Surrogate-model predictions

crystal & system & method & remark & result \\
\hline
bixbyite In2O3 & nearest-neighbor pair of substitutional molybdenum on the indium sublattice and beryllium in place of one indium atom & ML-HSE06 & - & fixed-charge binding energy (q = +1) 1.04 eV \\
zinc-blende GaSb & one C atom in an interstitial position next to the Ga vacancy & estimated HSE06 & - & defect-pair binding energy for v_Ga(-1) + C_i(0) → v_Ga–C_i(-1) 1.83 eV \\
monoclinic ZrO2 & Ba_Zr-Mo_Zr pair & estimated HSE06 & shallow levels aren't counted & energy of the +3/+2 transition above the valence band top 0.27 eV \\
cubic Sc2O3 & extra Cu atom between lattice sites paired with Re on the Sc sublattice at nearest-neighbour distance & estimated HSE06 & - & binding energy of the complex formed via Re_Sc(+2) + Cu_i(+2) → Re_Sc–Cu_i(+4) -0.76 eV \\